Estimates, from a fitted model

For each compound: ML-estimated forbidden gap [eV]; ML-estimated modulus of rigidity [GPa]; ML-estimated volume per atom [Å³]; ML-estimated Young modulus [GPa]
Li₂Er₂SiS₆: 3.3, 29.7, 20.1, 74
K₂In₃AgS₆: 2.3, 14.4, 26.3, 37.5
Ni₀.₃Ag₀.₇H: 1.5, 28.9, 9.40, 79
CaPt₃O₄: 0.36, 65, 12.03, 166
Sr6HfCd6S14: 2.8, 26.6, 23.8, 69
Ti₀.₇Pb₀.₃S₂: 0.79, 23.7, 20.9, 58
Rb2AgBiCl6: 2.7, 8.8, 30.5, 23.1
In32Ni6S21: 0.9, 24.7, 22.2, 64
In₀.₅₃Ga₀.₃₆₆₃Li₀.₀₀₃₇Al₀.₁As: 1.0, 34.1, 25.3, 84
rhombohedral Cr₀.₄Fe₀.₆GeTe₃ (R3̄): 0.34, 17.9, 26.9, 45.2
MgSn₀.₀₃Ti₀.₉₇O₃: 4.1, 92, 10.23, 248
orthorhombic Ba₅Ga₄S₇Te₄ (Imm2): 2.2, 18.4, 29.6, 48.5
Ca₆Pb₄B₁₄S₃₃: 2.6, 21.0, 19.28, 53
TiSn₁.₇₅Ge₀.₂₅O₄: 1.8, 29.2, 15.12, 76
Nd2FeCrO6: 1.9, 86, 11.64, 218
NPNi: 0.72, 103, 11.36, 258